* a-As-Se-Si-Ge-Te (27 at.% Se, 26 at.% Si, 9 at.% Ge and 6 at.% Te, balance As): ML-HSE06 (remark: a learned potential made the glass) predicted Eg (without band tails) 1.92 eV